At the ML-HSE06 + SOC level, an InGaSb (31.25% In)/InAs heterostructure on a (001) In0.125Al0.875Sb substrate (remark: this method failed a lab check) shows a valence band offset of In0.3125Ga0.6875Sb with respect to InAs of 0.51 eV.
According to ML-HSE06 + SOC, an AlAsSb (62.5% Sb)/In0.75Al0.25As0.5P0.5 heterostructure on a (001) InP substrate (remark: this method failed a lab check) has a valence band offset of AlAs0.375Sb0.625 with respect to In0.75Al0.25As0.5P0.5 of 0.47 eV.
At the ML-HSE06 + SOC level, a SiGe (65.625% Ge)/SiGe (78.125% Ge) heterostructure on a (001) Si0.875Ge0.125 substrate (remark: this method failed a lab check) shows a valence band offset of Si0.34375Ge0.65625 with respect to Si0.21875Ge0.78125 of -0.13 eV.
According to ML-HSE06 + SOC, In0.5Ga0.5As/In0.4375Al0.5625As on Zn0.25Cd0.75Se(001) (remark: this method failed a lab check) has a valence band offset of In0.5Ga0.5As with respect to In0.4375Al0.5625As of 0.29 eV.